{"formula": "InAs0.5625P0.4375/In0.375Al0.5625Ga0.0625As on GaSb(110)", "xc": "ML-HSE06+SOC", "estimated band gap Eg of InAs0.5625P0.4375 [eV]": 0.49}
{"formula": "ZnSe0.375Te0.625/MgS0.8125Se0.125Te0.0625 interface on a (001) GaAs substrate", "xc": "ML-HSE06+SOC", "estimated band gap Eg of ZnSe0.375Te0.625 [eV]": 1.8}
{"formula": "Mg0.25Zn0.75O/Mg0.3125Cd0.0625Zn0.625O interface on a (0001) ZnO substrate", "xc": "ML-HSE06+SOC", "estimated band gap Eg of Mg0.25Zn0.75O [eV]": 3.0}
{"formula": "Hg0.5625Cd0.4375S0.75Se0.25/Zn0.375Cd0.5625Mg0.0625Te on MgSe0.3125Te0.6875(110)", "xc": "ML-HSE06+SOC", "estimated band gap Eg of Hg0.5625Cd0.4375S0.75Se0.25 [eV]": 0.38}
{"formula": "In0.6875Al0.25Ga0.0625As/Al0.1875Ga0.8125Sb interface on a (001) In0.6875Al0.3125As substrate", "xc": "ML-HSE06+SOC", "estimated band gap Eg of In0.6875Al0.25Ga0.0625As [eV]": 0.9}
{"formula": "Hg0.125Zn0.875S0.375Te0.625/AlAs0.25Sb0.75 interface on a (001) In0.25Ga0.75As substrate", "xc": "ML-HSE06+SOC", "estimated band gap Eg of Hg0.125Zn0.875S0.375Te0.625 [eV]": 1.5}
{"formula": "In0.125Al0.8125Ga0.0625N/Al0.125Ga0.875N interface on a (0001) ZnO substrate", "xc": "ML-HSE06+SOC", "estimated band gap Eg of In0.125Al0.8125Ga0.0625N [eV]": 4.0}
{"formula": "In0.1875Ga0.8125As0.6875Sb0.3125/Al0.5625Ga0.4375As on InP(110)", "xc": "ML-HSE06+SOC", "estimated band gap Eg of In0.1875Ga0.8125As0.6875Sb0.3125 [eV]": 0.55}
{"formula": "Zn0.9375Mg0.0625Te/AlSb on GaSb(001)", "xc": "ML-HSE06+SOC", "estimated band gap Eg of Zn0.9375Mg0.0625Te [eV]": 2.0}
{"formula": "GaAs0.1875Sb0.8125/In0.25Ga0.75Sb interface on a (001) AlSb substrate", "xc": "ML-HSE06+SOC", "estimated band gap Eg of GaAs0.1875Sb0.8125 [eV]": 0.27}
{"formula": "In0.5Al0.5As/In0.125Ga0.875As interface on a (001) InSb substrate", "xc": "ML-HSE06+SOC", "estimated band gap Eg of In0.5Al0.5As [eV]": 0.24}
{"formula": "Hg0.0625Zn0.375Cd0.5625S0.1875Se0.8125/indium phosphide interface on a (001) InP substrate", "xc": "ML-HSE06+SOC", "estimated band gap Eg of Hg0.0625Zn0.375Cd0.5625S0.1875Se0.8125 [eV]": 1.6}
{"formula": "GaAs0.4375Sb0.5625/InAs0.4375P0.5625 interface on a (001) InP substrate", "xc": "ML-HSE06+SOC", "estimated band gap Eg of GaAs0.4375Sb0.5625 [eV]": 0.7}
{"formula": "In0.5625Ga0.4375As/In0.625Al0.375As0.875P0.125 on In0.9375Ga0.0625P(110)", "xc": "ML-HSE06+SOC", "estimated band gap Eg of In0.5625Ga0.4375As [eV]": 0.6}
{"formula": "In0.75Al0.25As/gallium antimonide interface on a (001) InAs substrate", "xc": "ML-HSE06+SOC", "estimated band gap Eg of In0.75Al0.25As [eV]": 0.7}
{"formula": "In0.0625Al0.9375N/Mg0.1875Zn0.8125O interface on a (0001) GaN substrate", "xc": "ML-HSE06+SOC", "estimated band gap Eg of In0.0625Al0.9375N [eV]": 4.6}
{"formula": "Cd0.25Mg0.75S0.0625Te0.9375/MgTe on ZnTe(001)", "xc": "ML-HSE06+SOC", "estimated band gap Eg of Cd0.25Mg0.75S0.0625Te0.9375 [eV]": 2.3}
{"formula": "Si0.59375Ge0.40625/GaAs on Si(001)", "xc": "ML-HSE06+SOC", "estimated band gap Eg of Si0.59375Ge0.40625 [eV]": 0.9}
{"formula": "In0.0625Ga0.9375As0.75P0.25/Al0.25Ga0.75As interface on a (001) GaAs substrate", "xc": "ML-HSE06+SOC", "estimated band gap Eg of In0.0625Ga0.9375As0.75P0.25 [eV]": 1.4}
{"formula": "InAs0.0625P0.9375/InAs0.25P0.75 interface on a (001) In0.375Ga0.625As substrate", "xc": "ML-HSE06+SOC", "estimated band gap Eg of InAs0.0625P0.9375 [eV]": 1.3}
{"formula": "Al0.75Ga0.25Sb/AlAs0.75Sb0.25 on InP(110)", "xc": "ML-HSE06+SOC", "estimated band gap Eg of Al0.75Ga0.25Sb [eV]": 0.8}
{"formula": "GaAs0.625Sb0.375/Zn0.4375Mg0.5625S0.6875Te0.3125 interface on a (001) GaAs0.6875P0.3125 substrate", "xc": "ML-HSE06+SOC", "estimated band gap Eg of GaAs0.625Sb0.375 [eV]": 0.9}
{"formula": "In0.9375Ga0.0625As/InAs0.8125Sb0.1875 on ZnTe(001)", "xc": "ML-HSE06+SOC", "estimated band gap Eg of In0.9375Ga0.0625As [eV]": 0.27}
{"formula": "indium arsenide/GaAs0.625Sb0.375 interface on a (001) InP substrate", "xc": "ML-HSE06+SOC", "estimated band gap Eg of InAs [eV]": 0.33}
{"formula": "gallium antimonide/Zn0.4375Cd0.5625S0.6875Te0.3125 interface on a (001) InP substrate", "xc": "ML-HSE06+SOC", "estimated band gap Eg of GaSb [eV]": 0.7}
{"formula": "In0.625Ga0.375As0.6875P0.3125/MgSe0.625Te0.375 interface on a (001) CdTe substrate", "xc": "ML-HSE06+SOC", "estimated band gap Eg of In0.625Ga0.375As0.6875P0.3125 [eV]": 0.15}
{"formula": "AlP0.875Sb0.125/GaAs0.5625P0.4375 interface on a (001) GaAs substrate", "xc": "ML-HSE06+SOC", "estimated band gap Eg of AlP0.875Sb0.125 [eV]": 1.6}
{"formula": "GaAs0.6875Sb0.3125/AlAs0.125Sb0.875 on InP0.8125Sb0.1875(001)", "xc": "ML-HSE06+SOC", "estimated band gap Eg of GaAs0.6875Sb0.3125 [eV]": 0.37}
{"formula": "In0.6875Al0.3125As/In0.5625Ga0.4375Sb interface on a (110) InP0.9375Sb0.0625 substrate", "xc": "ML-HSE06+SOC", "estimated band gap Eg of In0.6875Al0.3125As [eV]": 1.0}
{"formula": "Hg0.6875Cd0.3125Te/cadmium sulfide interface on a (001) InP substrate", "xc": "ML-HSE06+SOC", "estimated band gap Eg of Hg0.6875Cd0.3125Te [eV]": 0.17}
{"formula": "In0.0625Ga0.9375As/In0.4375Ga0.5625As0.6875P0.3125 interface on a (001) Al0.125Ga0.875P substrate", "xc": "ML-HSE06+SOC", "estimated band gap Eg of In0.0625Ga0.9375As [eV]": 1.3}
{"formula": "In0.5625Al0.4375P/magnesium sulfide interface on a (001) GaAs substrate", "xc": "ML-HSE06+SOC", "estimated band gap Eg of In0.5625Al0.4375P [eV]": 2.3}